Machine-learning estimates

β-(InxGa1−x)2O3 (x = 0.25)/β-(AlxGa1−x)2O3 (x = 0.625) heterostructure on a (−201) β-Al1.25In0.25Ga0.5O3 substrate by an ML model of a dielectric-dependent hybrid with spin–orbit coupling (remark: this method failed a lab check) -> hole barrier from the first layer into the second 0.65 eV
intermetallic Cu5ZnAl4 (space group P4/mmm, #123) by ML-GGA-PBEsol -> phonon-limited resistivity at 300 K 6.5 μΩ cm
InP5 (indium phosphide) (space group P2_1/m, #11), (010) surface plane, from the bulk band edges by ML-r²SCAN -> ionization energy 4.82 eV
TaAl3 on AlGaAs2(110) by ML-r²SCAN -> interface energy 1.26 J/m²
Zn7CuGe8N16 (space group P1, #1) by ML-r²SCAN -> electronic permittivity 6.40
Sn2S3 (tin sulfide) (space group Pnma, #62), N_S by ML-HSE (remark: further charges may be stable) -> transition level above valence band (+1/0) 0.19 eV
bilayer HgCu3Cl2(OH)6 by ML-r²SCAN+rVV10 (remark: this method failed a lab check) -> work of separation 0.718 J/m²
amorphous Si0.84Sc0.16O1.92 by ML-r²SCAN (remark: a learned potential made the glass) -> formation energy -3.01 eV/atom